Q: What does ML-r2SCAN meta-GGA give for MgZnSi [C2/m, monoclinic]?
A: The ratio of absorption cross-section to particle volume for a small sphere suspended in water at wavelengths of 700 to 1350 nm is 3.2 μm²/μm³.

Q: What does ML-r2SCAN meta-GGA give for CaCu2AlS4 [I-42m]?
A: The ratio of absorption cross-section to particle volume for a small sphere suspended in water at wavelengths of 700 to 1350 nm is 7.3 μm²/μm³.

Task: estimate the ML-r2SCAN meta-GGA result for CaGa2Ni2 [I4/mmm, tetragonal].
Answer: ratio of absorption cross-section to particle volume for a small sphere suspended in water at wavelengths of 700 to 1350 nm 5.5 μm²/μm³

Q: What does ML-r2SCAN meta-GGA give for Pd8Ga2Te [Immm, orthorhombic]?
A: The ratio of absorption cross-section to particle volume for a small sphere suspended in water at wavelengths of 700 to 1350 nm is 5.0 μm²/μm³.